Machine-learning estimates, not calculations

Task: estimate the estimated HSE06 result for Fe on Sn's site next to a vacancy of O in tetragonal rutile SnO2.
Answer: binding energy of the complex formed via Fe_Sn(0) + v_O(+2) → Fe_Sn–v_O(+2) 0.45 eV

Task: estimate the ML-predicted HSE06 result for O on C's site next to Sc on Si's site in 4H-SiC.
Answer: binding energy with pair and constituents neutral 3.86 eV

Q: What does ML-predicted HSE06 give for As on Hf's site next to Ti on Hf's site in Hf0.5Zr0.5O2 in hafnia's polar orthorhombic form, with Hf and Zr in alternate (001) planes?
A: The complex binding energy for total charge +3 is 0.28 eV.

Task: estimate the surrogate HSE06 result for Si on Ga's site next to Zr on In's site in CuAu-I ordered InGaAs2 (space group P-4m2) (an ordered alloy).
Answer: complex binding energy for total charge +2 -0.27 eV

Task: estimate the ML-predicted HSE06 result for the first-neighbour pair formed by an extra O atom between lattice sites and a single Cu interstitial in alpha-quartz SiO2.
Answer: binding energy at E_F = the valence band's top -0.6 eV

Q: What does surrogate HSE06 give for a nearest-neighbor pair of Li replacing a Ti atom and substitutional La on the Ti sublattice in anatase TiO2?
A: The charge-neutral pair binding energy is 1.02 eV.

Q: What does estimated HSE06 give for Pd on Si's site next to interstitial Cl in silicon?
A: The binding energy for all-neutral constituents is 1.47 eV.

Task: estimate the ML-HSE06 result for the Nb_Ga substitutional defect adjacent to a single Se atom replacing As in zinc-blende GaAs (space group F-43m).
Answer: charge-neutral pair binding energy 0.34 eV

Q: What does ML-predicted HSE06 hybrid DFT give for the complex formed by a Lu substitutional on Ga and vanadium in an interstitial position in GaInO4Zn (space group P2/m, no. 10) (an ordered alloy)?
A: The binding energy for Lu_Ga^{0} + vanadium_i^{3+} ⇌ (Lu_Ga-vanadium_i)^{3+} (positive if bound) is 0.2 eV.

Q: What does ML-HSE06 give for K on the Ga sublattice and one S atom in place of a host N atom side by side in hexagonal GaN?
A: The binding energy (positive if they attract) (K_Ga(-2) + S_N(+1) → K_Ga–S_N(-1)) is 1.09 eV.

Q: What does ML-predicted HSE06 give for Cu on the Mo site beside Ca replacing a Mo atom in molybdenite (MoS2) (space group P63/mmc)?
A: The binding energy for all-neutral constituents is 1.29 eV.

Task: estimate the ML-predicted HSE06 result for an extra, interstitial Li atom beside Al substituting for Ge in quartz-type GeO2.
Answer: charge-neutral pair binding energy 4.98 eV

Q: What does surrogate HSE06 give for the first-neighbour pair formed by Te on the O sublattice and one O atom in an interstitial position in ferroelectric orthorhombic HfO2?
A: The binding energy associated with Te_O(+2) + O_i(0) → Te_O–O_i(+2) is 2.18 eV.

Q: What does ML-predicted HSE06 give for Cu at a site normally held by La and the Sr_La substitutional defect on neighbouring sites in hexagonal La2O3?
A: The neutral-state association energy is 0.7 eV.

Task: estimate the ML-estimated HSE06 result for a complex of one Ga atom in place of a host P atom and Ba on the In sublattice at nearest-neighbour separation in zinc-blende InP.
Answer: energy released by the reaction Ba_In(+1) + Ga_P(+2) → Ba_In–Ga_P(+3) 1.55 eV

Task: estimate the surrogate HSE06 result for a complex of B replacing a Ga atom and Te on the P site in zinc-blende GaP.
Answer: complex binding energy with E_F at the valence band's top 0.24 eV